These calculated values have been blurred a little, so none is exact.

Checked the approximate r2SCAN+rVV10 with HSE06 band edges VBM of GaSe relative to PtSeS for the 2D heterostructure PtSeS/GaSe (remark: this method failed a lab check: barrier for holes) and got 0.5 eV.
With the approximate r2SCAN+rVV10 with HSE06 band edges functional, the VBM of PbBi₂Te₄ relative to GaS for the 2D heterostructure GaS/PbBi₂Te₄ (remark: this method failed a lab check: barrier for holes) works out to about 1.10 eV.
Note on LaOBr on WSi2N4 (remark: this method failed a lab check: barrier for holes): VBM of WSi₂N₄ relative to LaOBr with approximate r2SCAN+rVV10 with HSE06 band edges is 2.02 eV.
The approximate r2SCAN+rVV10 with HSE06 band edges data give the VBM of TiNBr relative to WSi₂N₄ for the 2D heterostructure WSi₂N₄/TiNBr (remark: unreliable, as it has next to no gap; this method failed a lab check: barrier for holes) as about -0.7 eV.
Approximate r2SCAN+rVV10 with HSE06 band edges puts the VBM of arsenene relative to SnS for SnS on arsenene (remark: this method failed a lab check: barrier for holes) at about -1.20 eV.
The table lists the approximate r2SCAN+rVV10 with HSE06 band edges VBM of phosphorene relative to PtSTe for the 2D heterostructure PtSTe/phosphorene (remark: this method failed a lab check: barrier for holes) as about -0.53 eV.
